# Approximate values from a learned model for real and hypothetical materials (not first-principles results)

[ML-DFT (r2SCAN)] non-crystalline Bi44Sb22Te27Se7 (remark: a learned potential made the glass): dielectric constant κ (static) = 41.7